Machine-learning estimates, not calculations

| compound | theory | remark | result |
|---|---|---|---|
| W2B(001) grown on PrOBr(001) | ML-estimated r²SCAN+rVV10 | this method failed a lab check: work of separation | work of separation per unit area 0.8 J/m^2 |
| Na3OCl(100) grown on Ba2PbO4(001) | ML-estimated r²SCAN+rVV10 | - | work of separation per unit area 1.2 J/m^2 |
| Co2Si(001) grown on Ag3Sn(001) | ML-estimated r²SCAN+rVV10 | - | work of separation per unit area 2.4 J/m^2 |
| Ti2AlN(0001) grown on LaNi2(110) | ML-estimated r²SCAN+rVV10 | - | work of separation per unit area 3.9 J/m^2 |
| Li3Sb(100) grown on TiO2(100) (P4_2/mnm) | ML-estimated r²SCAN+rVV10 | - | work of separation per unit area 1.3 J/m^2 |
| Ti3Al(0001) grown on BaMg2Bi2(0001) | ML-estimated r²SCAN+rVV10 | this method failed a lab check: work of separation | work of separation per unit area 1.7 J/m^2 |
| Pt(111) deposited on rutile-type OsO2(110) | ML-estimated r²SCAN+rVV10 | this method has passed no lab check, and failed one on pairs that react | interface separation energy 2 J/m^2 |
| LaRu2(111) grown on Al(100) | ML-estimated r²SCAN+rVV10 | - | work of separation per unit area 2.8 J/m^2 |
| RuAl(100) grown on GeS(100) | ML-estimated r²SCAN+rVV10 | this method failed a lab check: work of separation | work of separation per unit area 3.5 J/m^2 |
| Ti3O(10-10) grown on PbBr2(001) | ML-estimated r²SCAN+rVV10 | this method failed a lab check: work of separation | work of separation per unit area 1.5 J/m^2 |
| Ca2Si(100) grown on Te2SO7(010) | ML-estimated r²SCAN+rVV10 | - | work of separation per unit area 1 J/m^2 |
| Rh(111) grown on YNiBi(100) | ML-estimated r²SCAN+rVV10 | this method failed a lab check: work of separation | work of separation per unit area 3 J/m^2 |
| ScNbO4(11-1) grown on K2PtCl6(100) | ML-estimated r²SCAN+rVV10 | - | work of separation per unit area 0.4 J/m^2 |
| Fm-3m Au(111) on R-3m BaTiF6(11-20) | ML-estimated r²SCAN+rVV10 | this method failed a lab check: work of separation | work of separation per unit area 0.3 J/m^2 |
| Na3OCl(110) grown on LaP(100) | ML-estimated r²SCAN+rVV10 | - | work of separation per unit area 0.9 J/m^2 |
| Fm-3m NiO(100) on P41212 TeO2(110) | ML-estimated r²SCAN+rVV10 | - | work of separation per unit area 0.8 J/m^2 |
| TaTe2(20-1) grown on BiCuS2(001) | ML-estimated r²SCAN+rVV10 | this method failed a lab check: work of separation | work of separation per unit area 0.4 J/m^2 |
| Ga(010) on SiO2(001) (α-cristobalite structure) | ML-estimated r²SCAN+rVV10 | this method failed a lab check: a work of adhesion's change between two substrates | interface separation energy 1.6 J/m^2 |
| CoPt(101) grown on Ag3Sn(001) | ML-estimated r²SCAN+rVV10 | - | work of separation per unit area 2.6 J/m^2 |
| NiAl(110) grown on Te(10-10) | ML-estimated r²SCAN+rVV10 | this method failed a lab check: work of separation | work of separation per unit area 1.3 J/m^2 |
| MoP(0001) grown on Gd2BiO2(001) | ML-estimated r²SCAN+rVV10 | - | work of separation per unit area 3.4 J/m^2 |
| K(110) deposited on litharge-type SnO(001) | ML-estimated r²SCAN+rVV10 | this method failed a lab check: a work of adhesion's change between two substrates | interface separation energy 0.3 J/m^2 |
| P42/mmc PtS(100) on R-3m RbHoS2(0001) | ML-estimated r²SCAN+rVV10 | - | work of separation per unit area 0.7 J/m^2 |
| RbTbS2(10-14) grown on monoclinic HfZrO4(10-2) [ferroelectric hafnia (210)] | ML-estimated r²SCAN+rVV10 | - | work of separation per unit area 1.1 J/m^2 |